# Learned estimates of DFT results

crystal & theory & work of adhesion W$_{adh}$ for rigid separation [J/m^2] \\
\hline
iridium oxide (110)/tin monoxide monolayer junction & ML-r2SCAN+rVV10 & 2.1 \\
PtTe/bismuth oxychloride monolayer junction & ML-r2SCAN+rVV10 & 0.2 \\
vanadium disulfide/germanium monosulfide monolayer junction & ML-r2SCAN+rVV10 & 0.3 \\
scandium(10$\bar{1}$0)/tin monoxide monolayer junction & ML-r2SCAN+rVV10 & 2.3 \\
monolayer arsenene on Au(111) & ML-r2SCAN+rVV10 & 0.8 \\
copper(111)/zirconium trisulfide monolayer junction & ML-r2SCAN+rVV10 & 1.5 \\
monolayer h-BN on IrTe2 & ML-r2SCAN+rVV10 & 0.2 \\
nickel monoaluminide (110)/platinum diselenide monolayer junction & ML-r2SCAN+rVV10 & 1.1 \\
titanium diselenide/tin diselenide monolayer junction & ML-r2SCAN+rVV10 & 0.2 \\
arsenic(01$\bar{1}$2)/gallium telluride monolayer junction & ML-r2SCAN+rVV10 & 0.3 \\
monolayer GeSe on Co(10-10) & ML-r2SCAN+rVV10 & 3.1 \\
silver(110)/WSi$_2$N$_4$ monolayer junction & ML-r2SCAN+rVV10 & 0.4 \\
cobalt(10$\bar{1}$0)/α-In$_2$Se$_3$ monolayer (octahedral indium down) junction & ML-r2SCAN+rVV10 & 3.1 \\
iridium(111)/phosphorene monolayer junction & ML-r2SCAN+rVV10 & 3.4 \\
monolayer α-In2Se3 (octahedral In down) on Ni(111) & ML-r2SCAN+rVV10 & 1.9 \\
molybdenum(111)/molybdenum disulfide monolayer junction & ML-r2SCAN+rVV10 & 2.1 \\
monolayer BiOBr on Ta2Se & ML-r2SCAN+rVV10 & 0.3 \\
PtTe/WSi$_2$N$_4$ monolayer junction & ML-r2SCAN+rVV10 & 0.3 \\
zirconium silicon telluride/zirconium nitride chloride monolayer junction & ML-r2SCAN+rVV10 & 0.2 \\
iridium(111)/gallium selenide monolayer junction & ML-r2SCAN+rVV10 & 0.9 \\
platinum(110)/lead iodide monolayer junction & ML-r2SCAN+rVV10 & 1.4 \\
monolayer MoSi2N4 on Rh(111) & ML-r2SCAN+rVV10 & 0.5 \\
Ta$_2$Se/zirconium disulfide monolayer junction & ML-r2SCAN+rVV10 & 0.4 \\
molybdenum(111)/zirconium disulfide monolayer junction & ML-r2SCAN+rVV10 & 2.6 \\
chromium(110)/germanium selenide monolayer junction & ML-r2SCAN+rVV10 & 4.4 \\
titanium(0001)/phosphorene monolayer junction & ML-r2SCAN+rVV10 & 5.8 \\
lead(111)/antimonene monolayer junction & ML-r2SCAN+rVV10 & 0.4 \\
monolayer PtS2 on Ir(111) & ML-r2SCAN+rVV10 & 1.8 \\
arsenic(01$\bar{1}$2)/α-In$_2$Se$_3$ monolayer (octahedral indium down) junction & ML-r2SCAN+rVV10 & 0.4 \\
PtTe/tin selenide monolayer junction & ML-r2SCAN+rVV10 & 0.4 \\
monolayer ZrSe2 on Cu(100) & ML-r2SCAN+rVV10 & 1.1 \\
silver(111)/palladium disulfide monolayer junction & ML-r2SCAN+rVV10 & 0.8 \\